Neural-network predictions for possibly hypothetical materials (not calculations):

* LuZnSbO(0 0 1) surface in P4/nmm: ML-r²SCAN filled surface states above valence top 0.346 eV